- LiY2GaO (space group P4/mmm): ML-r²SCAN ε″ (interband, 2 eV) 19.4
- Ca2In4Sn3Ge (space group P-4m2): ML-r²SCAN ε″ (interband, 2 eV) 27.9
- SrAlPdSi2 (space group I-4m2): ML-r²SCAN ε″ (interband, 2 eV) 15.0
- K2AlSi (space group Amm2): ML-r²SCAN ε″ (interband, 2 eV) 6.9
- SrCaCo5Ir3Pd2 (space group P4/mbm): ML-r²SCAN ε″ (interband, 2 eV) 23.4
- La5NbFe6 (space group Immm): ML-r²SCAN ε″ (interband, 2 eV) 23.3
- BaAgF4 (space group Cmcm): ML-r²SCAN ε″ (interband, 2 eV) 0.85
- MgCo2Hg (space group Fm-3m): ML-r²SCAN ε″ (interband, 2 eV) 17.5
- Pt3Rh2Ga2 (space group C2/m): ML-r²SCAN ε″ (interband, 2 eV) 24.1
- Zr3Cu4Zn2 (space group C2/m): ML-r²SCAN ε″ (interband, 2 eV) 19.9
- SrNiCuSi (space group R3m): ML-r²SCAN ε″ (interband, 2 eV) 8.5
- Y3Ga7Ag3MoPt2 (space group P4/mmm): ML-r²SCAN ε″ (interband, 2 eV) 19.2
- ZrCr2Ga4 (space group I4/mmm): ML-r²SCAN ε″ (interband, 2 eV) 22.1
- ErRh3Si2 (space group Imma): ML-r²SCAN ε″ (interband, 2 eV) 20.7
- AgIn6Sn2 (space group C2/m): ML-r²SCAN ε″ (interband, 2 eV) 21.7
- AgZnSn2 (space group Pmmn): ML-r²SCAN ε″ (interband, 2 eV) 24.7
- Nd4Mg20Zn3Cu (space group Cmcm): ML-r²SCAN ε″ (interband, 2 eV) 19.8
- NiPd2Zn4 (space group R-3m): ML-r²SCAN ε″ (interband, 2 eV) 13.1
- Ca3MnGa3 (space group C2/m): ML-r²SCAN ε″ (interband, 2 eV) 16.7
- Y14FeSn (space group P4/mmm): ML-r²SCAN ε″ (interband, 2 eV) 15.5
- Y4PtCu3 (space group Pmm2): ML-r²SCAN ε″ (interband, 2 eV) 11.1
- Au2AgGa (space group Pmmn): ML-r²SCAN ε″ (interband, 2 eV) 13.9
- BaB2C16 (space group Cmmm): ML-r²SCAN ε″ (interband, 2 eV) 2.63
- Mn2CoPd (space group P4/mmm): ML-r²SCAN ε″ (interband, 2 eV) 15.6